# Estimates from a network trained on simulations for known or invented materials (not simulated directly)

compound, space group, case, functional, ionization potential [eV]
Li2MgGa4Te8, P1, "(201) facet, from the bulk band edges", ML-hybrid DFT (HSE06), 5.9